{"formula": "Cu2Sr2SiS5", "sg": "C2/m, #12", "xc": "ML-DFT (r2SCAN)", "enthalpy of formation [eV per atom]": -1.33}